Surrogate-model predictions

ferroelectric orthorhombic HfO2, tantalum–titanium defect pair (Ta_Hf–Ti_Hf); ML-HSE06 (remark: shallow levels aren't counted); ε(5-/6-) − Ev 5.84 eV